Estimated by a model fitted to DFT

We ran estimated r2SCAN+rVV10 on P6/mmm LaZn5(11-21) on Fm-3m TmN(100) (remark: this method failed a lab check: work of separation) and found that its W$_{sep}$ is 1.63 J m⁻². When a Pd$_3$B(010)/YCu$_5$(10-10) junction is calculated with estimated r2SCAN+rVV10, the W$_{sep}$ is 3.42 J m⁻². We ran estimated r2SCAN+rVV10 on a NbRh$_3$(111)/Pd(100) junction and found that its W$_{sep}$ is 4.31 J m⁻². When a Hf$_3$Si$_2$(110)/rhombohedral BaTiO$_3$(11-20) junction is calculated with estimated r2SCAN+rVV10 (remark: this method failed a lab check: work of separation), the W$_{sep}$ is 2.69 J m⁻².